Machine-learning estimates, not calculations

Fd-3m LaRh2(110) on Pna21 CdP2(100) by estimated r2SCAN+rVV10 (remark: this method failed a lab check: work of separation) → work of separation 2.15 J/m²
La (001)–SiO₂ (0001) (quartz structure) interface by estimated r2SCAN+rVV10 (remark: this method failed a lab check: a work of adhesion's change between two substrates) → work of separation 0.31 J/m²
hexagonal Tc (0001)/cubic Li₂Se (111) junction by estimated r2SCAN+rVV10 (remark: this method failed a lab check: work of separation) → work of separation 0.95 J/m²
cubic PmPo (100)/cubic NaH (100) junction by estimated r2SCAN+rVV10 (remark: this method failed a lab check: work of separation) → work of separation 0.55 J/m²
cubic PdGa (100)/orthorhombic V₂C (110) junction by estimated r2SCAN+rVV10 → work of separation 3.82 J/m²
F-43m BN(100) on R-3c Ga2O3(01-12) by estimated r2SCAN+rVV10 → work of separation 4.35 J/m²
hexagonal NbN (10-10)/rhombohedral Ni₃Se₂ (01-12) junction by estimated r2SCAN+rVV10 → work of separation 0.39 J/m²
monoclinic Nb₂Se (100)/cubic Rh (100) junction by estimated r2SCAN+rVV10 → work of separation 3.68 J/m²
trigonal Ta₂N (0001)/trigonal Ti₆O (0001) junction by estimated r2SCAN+rVV10 → work of separation 7.23 J/m²
orthorhombic AlTaO₄ (010)/orthorhombic Ca₂Ge (001) junction by estimated r2SCAN+rVV10 → work of separation 1.31 J/m²
cubic Ti₃AlN (100)/hexagonal LaSeF (10-10) junction by estimated r2SCAN+rVV10 (remark: this method failed a lab check: work of separation) → work of separation 0.96 J/m²
cubic Al (111)/cubic ThRh₃ (100) junction by estimated r2SCAN+rVV10 → work of separation 5.47 J/m²
Pm-3m LaZn(110) on Cmcm TiSi2(021) by estimated r2SCAN+rVV10 → work of separation 2.51 J/m²
orthorhombic CoGe₂ (110)/cubic RbGeI₃ (110) junction by estimated r2SCAN+rVV10 (remark: this method failed a lab check: work of separation) → work of separation 0.73 J/m²
tetragonal TiSb₂ (101)/monoclinic Pd₇Se₂ (001) junction by estimated r2SCAN+rVV10 → work of separation 2.47 J/m²
cubic ThGe (100)/cubic YAg (110) junction by estimated r2SCAN+rVV10 → work of separation 1.85 J/m²
cubic RuAl (100)/tetragonal BaHfN₂ (001) junction by estimated r2SCAN+rVV10 (remark: this method failed a lab check: work of separation) → work of separation 2.01 J/m²
cubic Pt (100)/cubic ZrOS (100) junction by estimated r2SCAN+rVV10 (remark: this method failed a lab check: work of separation) → work of separation 2.59 J/m²
cubic HgPo (110)/cubic GeTe (100) junction by estimated r2SCAN+rVV10 (remark: this method failed a lab check: work of separation) → work of separation 0.77 J/m²
cubic PdGa (100)/tetragonal V₅Si₃ (100) junction by estimated r2SCAN+rVV10 → work of separation 3.77 J/m²
cubic LaMg₃ (111)/hexagonal Er (0001) junction by estimated r2SCAN+rVV10 → work of separation 2.01 J/m²
Pm-3m TiRe(110) on P63/mcm Ti5Si3(10-11) by estimated r2SCAN+rVV10 → work of separation 4.42 J/m²
cubic TiIr₃ (111)/cubic MgCu₂ (110) junction by estimated r2SCAN+rVV10 → work of separation 3.79 J/m²
tetragonal Mo₅Si₃ (101)/orthorhombic Sr₂Ge (100) junction by estimated r2SCAN+rVV10 (remark: this method failed a lab check: work of separation) → work of separation 1.88 J/m²
CoAl (110)–MoN (10−10) (δ-MoN structure) interface by estimated r2SCAN+rVV10 (remark: this method has passed no lab check, and failed one on pairs that react) → work of separation 3.01 J/m²
R-3m As(0001) on R-3m YOF(0001) by estimated r2SCAN+rVV10 (remark: this method failed a lab check: work of separation) → work of separation 0.43 J/m²
hexagonal YSi₂ (11-20)/cubic MgAg (111) junction by estimated r2SCAN+rVV10 → work of separation 1.63 J/m²
cubic TiN (100)/cubic HfPdSn (100) junction by estimated r2SCAN+rVV10 (remark: this method failed a lab check: work of separation) → work of separation 1.35 J/m²
La (111)–OsB₂ (110) (ruthenium diboride structure) interface by estimated r2SCAN+rVV10 (remark: this method has passed no lab check, and failed one on pairs that react) → work of separation 3.28 J/m²
rhombohedral La₄Ti₃O₁₂ (0001)/trigonal Ba₅Nb₄O₁₅ (0001) junction by estimated r2SCAN+rVV10 → work of separation 1.62 J/m²
P42/mnm IrO2(110) on P4/mmm MnPt(001) by estimated r2SCAN+rVV10 → work of separation 3.84 J/m²
K (110)–NiSi (210) (MnP structure) interface by estimated r2SCAN+rVV10 (remark: this method has passed no lab check, and failed one on pairs that react) → work of separation 1.45 J/m²